MgPb4S5 (R3m), neutral Mg vacancy, Mg-rich / ML-r2SCAN+rVV10 / defect formation energy: 4.1 eV
FeGa(SbO4)2 (P3221), neutral O vacancy, O-rich / ML-r2SCAN+U / defect formation energy: 3.0 eV